Machine-learning estimates, not calculations

| formula | space group | system | theory | result |
|---|---|---|---|---|
| SiC | - | diffusing Mn interstitials carrying total charge +3, 3C | ML-r2SCAN | migration barrier 3.08 eV |
| ZrO2 | P21/c | Ga migration by the vacancy mechanism, monoclinic, on O's site, paired with a vacancy of O, charge +1 | ML-r2SCAN | kinetic barrier to long-range diffusion 2.77 eV |